{"formula": "orthorhombic LaO7TaY2", "sg": "Cmcm, No. 63", "case": "substitutional chromium impurity at the tantalum site", "xc": "an ML model of the study of a defect (r2SCAN, against HSE06's band edges)", "remark": "further charges may be stable", "defect formation energy E_f (EF at midgap, most favorable chemical potentials) [eV]": 0.30}
{"formula": "Pt2Ge on SiGe(110)", "xc": "ML-DFT (r2SCAN)", "specific interfacial energy [J/m^2]": -0.25}
{"formula": "cubic B6GaP7Si6", "sg": "P-43m, No. 215", "case": "substitutional magnesium impurity at the gallium site", "xc": "an ML model of the study of a defect (r2SCAN, against HSE06's band edges)", "remark": "further charges may be stable", "defect formation energy E_f (EF at midgap, most favorable chemical potentials) [eV]": 1.11}
{"formula": "KMnCl3", "sg": "P-1", "xc": "ML-r2SCAN+U+rVV10", "conduction-band effective mass [m_e]": 6.4}
{"formula": "monoclinic P7Sr", "sg": "P21/c, No. 14", "case": "strontium self-interstitial", "xc": "ML-hybrid DFT (HSE06)", "remark": "further charges may be stable", "donor level (0/+) above Ev [eV]": 1.63}
{"formula": "SrMg2Bi2(0001) [P-3m1]/CsPbBr3(010) [Pnma]", "xc": "ML-r2SCAN+rVV10", "remark": "this method failed a lab check", "interface separation energy [J/m^2]": 0.64}
{"formula": "tetragonal Ba8O24Ti7Zr", "sg": "I4mm, No. 107", "case": "neutral titanium vacancy, at the Ti-rich extreme", "xc": "ML-DFT (r2SCAN)", "ΔEf [eV]": 13.67}
{"formula": "orthorhombic Bi5O48Sb12Tm15", "sg": "Cmcm, No. 63", "case": "temperature: 300", "xc": "ML-DFT (r2SCAN)", "isotope-pure κph at T = 300 K, averaged over directions (BTE, r2SCAN) [W/mK]": 1.93}
{"formula": "monoclinic Ca6K2O15Si4", "sg": "P2/c, No. 13", "case": "substitutional nitrogen impurity at the oxygen site, at the chemical potential limit most favorable to the defect", "xc": "ML-r2SCAN with HSE06 band edges", "remark": "further charges may be stable", "defect formation energy E^f for a mid-gap Fermi level [eV]": 0.66}
{"formula": "rhombohedral BiCsDy3Na3Te8", "sg": "R-3m, No. 166", "xc": "ML-r2SCAN+rVV10", "hole eff. mass [m_e]": 0.72}
{"formula": "monoclinic Ba2BiPSn", "sg": "P21/m, No. 11", "xc": "ML-r2SCAN+rVV10", "bulk modulus [GPa]": 28.0}
{"formula": "Cd5TeH14C17S5", "sg": "P21", "case": "(010) surface", "xc": "ML-r2SCAN+rVV10", "γ_surf [J/m^2]": 0.23}
{"formula": "a-Si0.79Al0.17B0.04O1.43N0.31", "xc": "ML-DFT (r2SCAN)", "remark": "a learned potential made the glass", "static dielectric constant ε0": 5.00}
{"formula": "a-SiO2-SrO-Ta2O5-TiO2 (molar ratio 54.3:33:6.4:6.4)", "xc": "ML-DFT (r2SCAN)", "remark": "a learned potential made the glass", "estimated electronic gap counting tail states [eV]": 3.59}
{"formula": "monoclinic Ac8Am4K3O24Rb9", "sg": "P2, No. 3", "xc": "ML-DFT (r2SCAN)", "conduction-band effective mass [m_e]": 4.4}
{"formula": "Pt dissolved in Rh at 650 K", "xc": "ML-DFT (r2SCAN)", "Gibbs free energy of grain boundary segregation [eV]": -0.22}